# A fitted model's guesses (not calculations)

| crystal | space group | case | theory | result |
|---|---|---|---|---|
| BaMn2Sb2 | #139 | - | ML-r2SCAN | κL (avg., isotopically pure, 300 K, r2SCAN-BTE) 2.5 W/m-K |
| LaCoB3O7 | Cmme | at 300 K | ML-r2SCAN+U | isotope-pure lattice thermal conductivity (LTC) 10 W/m-K |
| RbMgAlS3 | #63 | temperature: 300 | ML-r2SCAN+rVV10 | κL (avg., isotopically pure, 300 K, r2SCAN-BTE) 2.7 W/m-K |
| Rb4Cu2O7 | #14 | temperature: 300 K | ML-r2SCAN | isotope-pure lattice thermal conductivity (LTC) 0.9 W/m-K |
| ZrTiNi2Sn2 | #13 | temperature: 300 K | ML-r2SCAN | isotope-pure lattice thermal conductivity (LTC) 10 W/m-K |
| LiNiVO4 | P213 | at 300 K | ML-r2SCAN+U | isotope-pure lattice thermal conductivity (LTC) 8 W/m-K |
| C16H17N3O4 | #82 | temperature: 300 K | ML-r2SCAN | isotope-pure lattice thermal conductivity (LTC) 1.5 W/m-K |
| K2NaTeP2S6 | Cc | at 300 K | ML-r2SCAN+rVV10 | isotope-pure lattice thermal conductivity (LTC) 0.4 W/m-K |
| LaMnSbO | #129 | temperature: 300 K | ML-r2SCAN | isotope-pure lattice thermal conductivity (LTC) 6 W/m-K |
| Ac2GeI2 | #164 | - | ML-r2SCAN+rVV10 | κL (avg., isotopically pure, 300 K, r2SCAN-BTE) 2.8 W/m-K |
| CoSbO4 | #109 | temperature: 300 K | ML-r2SCAN+U | isotope-pure lattice thermal conductivity (LTC) 21 W/m-K |
| K3NpTl2O2F8 | #2 | temperature: 300 K | ML-r2SCAN | isotope-pure lattice thermal conductivity (LTC) 0.6 W/m-K |
| NiTa6O16 | #8 | temperature: 300 | ML-r2SCAN | κL (avg., isotopically pure, 300 K, r2SCAN-BTE) 4 W/m-K |
| CsKNb2O6 | #9 | - | ML-r2SCAN | κL (avg., isotopically pure, 300 K, r2SCAN-BTE) 2.2 W/m-K |
| Cs2KMoBr6 | #225 | temperature: 300 K | ML-r2SCAN+U+rVV10 | isotope-pure lattice thermal conductivity (LTC) 0.4 W/m-K |
| BiCu2SbS4 | P3m1 | temperature: 300 | ML-r2SCAN+D4 | κL (avg., isotopically pure, 300 K, r2SCAN-BTE) 1.4 W/m-K |
| BiAsSe4 | I41/a | temperature: 300 | ML-r2SCAN | κL (avg., isotopically pure, 300 K, r2SCAN-BTE) 0.5 W/m-K |
| BaMgRu2O8 | #147 | temperature: 300 K | ML-r2SCAN | isotope-pure lattice thermal conductivity (LTC) 1.1 W/m-K |
| MgGa2Se4 (magnesium gallium selenide) | #82 | - | ML-r2SCAN+rVV10 | κL (avg., isotopically pure, 300 K, r2SCAN-BTE) 7 W/m-K |
| IrSi3As3 | #1 | - | ML-r2SCAN | κL (avg., isotopically pure, 300 K, r2SCAN-BTE) 26 W/m-K |
| SnC (tin carbide) | #216 | temperature: 300 K | ML-r2SCAN+rVV10 | isotope-pure lattice thermal conductivity (LTC) 193 W/m-K |
| NdHO (neodymium oxyhydride) | #216 | - | ML-r2SCAN+rVV10 | κL (avg., isotopically pure, 300 K, r2SCAN-BTE) 29 W/m-K |
| CdAlAsSe | Pca21 | - | ML-r2SCAN+rVV10 | κL (avg., isotopically pure, 300 K, r2SCAN-BTE) 6 W/m-K |
| Cr2SiAg2HgTe10 | P21 | at 300 K | ML-r2SCAN+rVV10 | isotope-pure lattice thermal conductivity (LTC) 0.7 W/m-K |